Estimated by a model fitted to DFT

Compound  Functional  Remark  Work of interfacial separation [J/m²]
I4/m Ti5Se4 (110) grown on R-3m RbNdSe2 (10-11)  ML-estimated r²SCAN+rVV10  this method failed a lab check: work of separation  0.5
Pmmn RuB2(001) on P3221 SiO2(10-10)  ML-estimated r²SCAN+rVV10  this method failed a lab check: work of separation  2.3
P6/mmm AlB2 (0001) grown on P63/mmc Ti2AlN (0001)  ML-estimated r²SCAN+rVV10  -  7
C2/m Hf2Te(100) on P63mc AlN(11-20)  ML-estimated r²SCAN+rVV10  this method failed a lab check: work of separation  1.3